Predictions of a model fitted to DFT for materials that may not exist (not calculations).

We ran ML-DFT-r2SCAN on Hf16Pt7Ge8MoO64 (P-42m) and found that its volume per atom is 10.7 Å^3/atom.